Calculated results with some random noise added

crystal & symmetry & system & theory & transition level ε(+4/+3) measured from the VBM [eV] \\
\hline
monoclinic HfO2 & P21/c & N on O's site next to Y on Hf's site & approximate HSE & 1.03 \\